# Learned estimates of DFT results for materials that may not exist (not first-principles results)

## In0.625Al0.375As0.6875Sb0.3125/Si0.75Ge0.25 on GaAs(110)
ML-HSE06 + spin-orbit coupling results
remark: this method failed a lab check
electron barrier from the first layer into the second layer: 0.03 eV

## AlAs–ZnMgS (25% Zn) heterointerface, (001) orientation, at the in-plane lattice constant of GaAs
ML-HSE06 + spin-orbit coupling results
remark: this method failed a lab check
electron barrier from the first layer into the second layer: 0.10 eV

## SiGe (50% Ge)–SiGe (46.875% Ge) heterointerface, (001) orientation, at the in-plane lattice constant of Si
ML-HSE06 + spin-orbit coupling results
remark: this method failed a lab check
electron barrier from the first layer into the second layer: -0.01 eV

## AlAsSb (68.75% Sb)–InGaP (93.75% In) heterointerface, (001) orientation, at the in-plane lattice constant of GaSb
ML-HSE06 + spin-orbit coupling results
remark: this method failed a lab check
electron barrier from the first layer into the second layer: -0.75 eV

## In0.1875Al0.0625Ga0.75As–InAlP (50% In) heterointerface, (001) orientation, at the in-plane lattice constant of In0.0625Ga0.9375As
ML-HSE06 + spin-orbit coupling results
remark: this method failed a lab check
electron barrier from the first layer into the second layer: 0.29 eV

## InP–AlAsSb (93.75% Sb) heterointerface, (110) orientation, at the in-plane lattice constant of GaAs
ML-HSE06 + spin-orbit coupling results
remark: this method failed a lab check
electron barrier from the first layer into the second layer: 0.05 eV

## In0.25Al0.75As0.875Sb0.125–MgSeTe (12.5% Te) heterointerface, (001) orientation, at the in-plane lattice constant of InP
ML-HSE06 + spin-orbit coupling results
remark: this method failed a lab check
electron barrier from the first layer into the second layer: 0.05 eV

## AlGaN (31.25% Al)–InAlN (37.5% In) heterointerface, (0001) orientation, at the in-plane lattice constant of Cd0.0625Zn0.9375O
ML-HSE06 + spin-orbit coupling results
remark: this method failed a lab check
electron barrier from the first layer into the second layer: -0.59 eV

## SiGe (93.75% Ge)–In0.1875Al0.0625Ga0.75As0.25P0.75 heterointerface, (110) orientation, at the in-plane lattice constant of GaAs
ML-HSE06 + spin-orbit coupling results
remark: this method failed a lab check
electron barrier from the first layer into the second layer: 0.26 eV

## Al0.625Ga0.375As/In0.5625Al0.4375P on InAs0.375P0.625(001)
ML-HSE06 + spin-orbit coupling results
remark: this method failed a lab check
electron barrier from the first layer into the second layer: -0.02 eV

## InGaSb (31.25% In)–InAlSb (37.5% In) heterointerface, (001) orientation, at the in-plane lattice constant of Al0.625Ga0.375Sb
ML-HSE06 + spin-orbit coupling results
remark: this method failed a lab check
electron barrier from the first layer into the second layer: 0.65 eV

## In0.0625Al0.125Ga0.8125N–In0.25Al0.5625Ga0.1875N heterointerface, (0001) orientation, at the in-plane lattice constant of GaN
ML-HSE06 + spin-orbit coupling results
remark: this method failed a lab check
electron barrier from the first layer into the second layer: -0.05 eV

## InAsP (56.25% P)–B0.5625Al0.4375Sb heterointerface, (001) orientation, at the in-plane lattice constant of InP
ML-HSE06 + spin-orbit coupling results
remark: this method failed a lab check
electron barrier from the first layer into the second layer: 0.81 eV

## GaAs0.125P0.625Sb0.25/Si0.5Ge0.5 on Si0.5Ge0.5(001)
ML-HSE06 + spin-orbit coupling results
remark: this method failed a lab check
electron barrier from the first layer into the second layer: -0.33 eV

## AlAsSb (81.25% Sb)–GaAsP (81.25% P) heterointerface, (001) orientation, at the in-plane lattice constant of Hg0.1875Cd0.8125S
ML-HSE06 + spin-orbit coupling results
remark: this method failed a lab check
electron barrier from the first layer into the second layer: -0.38 eV

## HgTe–GaSb heterointerface, (001) orientation, at the in-plane lattice constant of GaSb
ML-HSE06 + spin-orbit coupling results
remark: this method failed a lab check
electron barrier from the first layer into the second layer: 0.66 eV

## AlAsP (6.25% P)–In0.125Ga0.875P0.75Sb0.25 heterointerface, (001) orientation, at the in-plane lattice constant of GaAs
ML-HSE06 + spin-orbit coupling results
remark: this method failed a lab check
electron barrier from the first layer into the second layer: 0.25 eV

## In0.1875Al0.125Ga0.6875As0.875Sb0.125–InGaP (62.5% In) heterointerface, (001) orientation, at the in-plane lattice constant of GaAs
ML-HSE06 + spin-orbit coupling results
remark: this method failed a lab check
electron barrier from the first layer into the second layer: 0.08 eV

## AlAs–In0.3125Al0.6875As0.8125P0.1875 heterointerface, (001) orientation, at the in-plane lattice constant of InSb
ML-HSE06 + spin-orbit coupling results
remark: this method failed a lab check
electron barrier from the first layer into the second layer: 0.07 eV

## InGaAs (75% In)–InAlAs (62.5% In) heterointerface, (001) orientation, at the in-plane lattice constant of InP
ML-HSE06 + spin-orbit coupling results
remark: this method failed a lab check
electron barrier from the first layer into the second layer: 0.47 eV

## ZnSTe (43.75% Te)–In0.125Ga0.875As0.8125P0.1875 heterointerface, (001) orientation, at the in-plane lattice constant of GaAs
ML-HSE06 + spin-orbit coupling results
remark: this method failed a lab check
electron barrier from the first layer into the second layer: -0.47 eV

## InGaAs (62.5% In)–Al0.375Ga0.625As0.1875Sb0.8125 heterointerface, (001) orientation, at the in-plane lattice constant of GaAs0.3125Sb0.6875
ML-HSE06 + spin-orbit coupling results
remark: this method failed a lab check
electron barrier from the first layer into the second layer: 1.08 eV

## Al0.8125Ga0.1875Sb/InAs0.625P0.375 on InAs(001)
ML-HSE06 + spin-orbit coupling results
remark: this method failed a lab check
electron barrier from the first layer into the second layer: -1.19 eV

## InGaSb (37.5% In)–InAlSb (62.5% In) heterointerface, (001) orientation, at the in-plane lattice constant of GaSb
ML-HSE06 + spin-orbit coupling results
remark: this method failed a lab check
electron barrier from the first layer into the second layer: 0.39 eV